Calculated results with some random noise added

| crystal | space group | case | theory | remark | ε(+2/+1) − E_V [eV] |
|---|---|---|---|---|---|
| monoclinic HfO2 | P21/c | 1NN complex of the Si-on-Hf substitution with In at a site normally held by Hf | approximate HSE06 | the host may rearrange around In_Hf–Si_Hf(+1); the host may rearrange around In_Hf–Si_Hf(+2) | -0.06 |